Values estimated by a neural network for materials that may not exist (not calculations).

amorphous 71MgO-29SiO₂ (mol%) by ML-r2SCAN+rVV10 (remark: a learned potential made the glass) -> density ρ 2.90 g/cm³
GaAs0.1875P0.8125/In0.3125Ga0.6875As heterostructure on GaAs(001) by ML-HSE06 + spin-orbit coupling (remark: this method failed a lab check) -> VBO (first layer relative to the second layer) -0.35 eV
Ta18.3Al14.4O67.3 glass by ML-r2SCAN (remark: a learned potential made the glass) -> per-atom formation energy -3.00 eV per atom
BaZrBi2 (R-3m, #166) by ML-r2SCAN+rVV10 -> heat of formation -0.79 eV per atom
amorphous Al51Hf49 oxynitride with 37% N by ML-r2SCAN (remark: a learned potential made the glass) -> ε_s 16.1
Ba2AgSb (Fm-3m, #225), hydrogen interstitial (H_i), optimal growth conditions for forming the defect by ML-r2SCAN+rVV10 with HSE06 band edges (remark: further charges may be stable) -> E_form (E_F at midgap) 1.04 eV
monolayer BiOCl on PtTe by ML-r2SCAN+rVV10 -> unrelaxed work of separation W_sep 0.23 J m-2
Sr7PbS8 (Fm-3m) by ML-r2SCAN and r2SCAN+rVV10 -> optical dielectric constant 4.85
Cs3B6H12Te4Br (P63mc, #186) by ML-HSE06 -> optical dielectric constant 3.30
P63/mmc NiSb(10-10)/P63/mmc NbSe2(0001) by ML-r2SCAN+rVV10 (remark: this method failed a lab check) -> work of interfacial separation 0.51 J m-2
HfZr2Fe8C4 (P-3m1, #164) by ML-r2SCAN -> bulk modulus B 180 GPa
K3YSb2O6 (P-3m1), (0001) surface by ML-BEEF-vdW, on RPBE's structures -> ΔE_ads of H* (DFT, BEEF-vdW) 0.87 eV